ML estimates for materials that may not exist (not first-principles results).

Q: What does ML-r²SCAN with hybrid band edges give for amorphous Zr0.8Ge0.2O2 on Si (remark: a learned potential made the glass; this method failed a lab check)?
A: The conduction-band offset ΔEc (insulator minus the semiconductor) is 1.23 eV.

Task: estimate the ML-HSE06 result for triclinic Si10H6CoSb6NaO8 (P-1).
Answer: predicted band gap 1.31 eV

Q: What does ML-r²SCAN give for orthorhombic Ni4Co6In15Ba5 (Cmcm)?
A: The plasma frequency ωp is 1.76 eV.

Task: estimate the ML-r²SCAN with HSE06 band edges result for a substitutional Tb impurity at the Sr site (TbSr) in orthorhombic ordered Ba0.25Sr0.75O (Cmmm) (in the growth limit that most favours this defect) (remark: further charges may be stable).
Answer: energy of defect formation with the Fermi level at the gap centre -1.57 eV

Q: What does ML-r²SCAN+rVV10 give for Li2WSe4 in bilayer form (remark: this method failed a lab check)?
A: The work of separation W_sep is 0.205 J/m².

Q: What does ML-r²SCAN+rVV10 give for orthorhombic CdBeSi2As2P2 (I2_12_12_1)?
A: The modulus of rigidity is 51 GPa.

Q: What does ML-r²SCAN give for monoclinic Ga3Fe6Mn (P2_1/m)?
A: The predicted band gap is 0.00 eV.

Task: estimate the ML-r²SCAN+rVV10 with HSE06 band edges result for Fddd TiSi2 (111) on top of Pnna GeAsSe (001) (remark: this method failed a lab check).
Answer: Ec − EF at the interface 0.84 eV

Q: What does ML-r²SCAN+rVV10 with HSE06 band edges give for Fd-3m PrMg2 (100) on top of Ia-3 AgSbF6 (110) (remark: this method failed a lab check; 4f levels left out)?
A: The Ec − EF at the interface is -0.01 eV.

Task: estimate the ML-HSE06 with spin-orbit coupling result for triclinic Hg2BiI2 (P-1).
Answer: predicted band gap 1.08 eV

Q: What does ML-HSE06 give for the H interstitial (H_i) in orthorhombic PtNa2Se3 (Imm2) (remark: further charges may be stable)?
A: The transition level ε(+1/0) measured from the VBM is 0.95 eV.

Q: What does ML-r²SCAN+rVV10 give for 1L-arsenene on a Ni (111) electrode?
A: The work of separation without relaxation is 1.70 J/m².

Task: estimate the ML-r²SCAN result for monoclinic Hg3AgGa2AlS8 (Cc).
Answer: electron effective mass 0.182 m_e

Q: What does ML-HSE06 give for rhombohedral rubidium trifluorozincate (R-3m)?
A: The predicted band gap is 6.88 eV.

Q: What does ML-HSE06 give for tetragonal TiHfNdTbSeO6 (I4/mmm)?
A: The static εr is 33.5.

Q: What does ML-r²SCAN+rVV10 give for triclinic Be2Mg2Po2TeS (P1) (at T = 300 K)?
A: The kL (no isotope scattering) is 9.5 W m⁻¹ K⁻¹.